Predictions of a model fitted to DFT for materials that may not exist (not first-principles results).

Within ML-r2SCAN+U, Ba2MgMn3Mo6WO18 (P21/c) is found to have a largest atomic moment of 4 μB.
Ba2Ca2SbAsO (I4mm) was studied in ML-r2SCAN+rVV10 shifted to the HSE06 gap, where its refractive index at long wavelengths equals 2.8.
Nb2Co2AlSb (I-42d) (at 300 K) was studied in ML-DFT (r2SCAN), where its frequency below which heat is carried (90%) equals 179 cm-1.
a MnCuGe(001) slab (P4/mmm) (from the bulk band edges) was studied in ML-DFT (r2SCAN), where its electron affinity equals 4.3 eV.